Values estimated by a neural network (not calculations)

Calculations on CrTi(PO4)2 (P1) with ML-r2SCAN+U yield a shear modulus of 57 GPa.
Calculations on YB4(001) (P4/mbm)/YN(100) (Fm-3m) with ML-r2SCAN+rVV10 with HSE06 band edges (remark: this method failed a lab check) yield an electron barrier of -0.10 eV.
Calculations on the Hf impurity in Ti at T = 600 K with ML-DFT-r2SCAN yield a free energy of segregation to grain boundaries of -0.14 eV.
With ML-r2SCAN with HSE06 band edges, we obtain for c-BN(001) contacted by Pt (remark: this method failed a lab check) an electron barrier of 3.46 eV.
Calculations on orthorhombic La16NiGe7Rh16 (Imm2) with ML-DFT-r2SCAN yield a formation energy of -0.86 eV/atom.
Calculations on triclinic CrCu23O24 (P-1) with ML-r2SCAN+U yield a shear modulus of 34.7 GPa.
With ML-r2SCAN with HSE06 band edges, we obtain for P on Ga's site in GaAlAs2 (R3m) (remark: further charges may be stable) a transition level above valence band (+1/0) of 1.06 eV.
With ML-DFT-r2SCAN, we obtain for the (120) face of orthorhombic Rh5Mg2B4 (Pbam) a work function of 4.47 eV.
Calculations on Ca3Mg4Be2Se9 (R-3m) with ML-DFT-r2SCAN yield a mean lattice thermal conductivity with one isotope of each element at 300 K by the Boltzmann equation in r2SCAN of 4.0 W/(m K).
Calculations on the (100) surface of AgIn5Ga2 (Cmcm) with ML-DFT-r2SCAN yield a work function of 4.08 eV.
With ML-DFT-r2SCAN, we obtain for CdTc on amorphous Al2O3 (remark: a learned potential made the glass) a unrelaxed work of separation of 0.61 J/m².
Calculations on the v_As (q = 0) defect in hexagonal Ti6Ge2As (P-62m) (As-rich) with ML-r2SCAN+rVV10 yield a formation energy of 4.60 eV.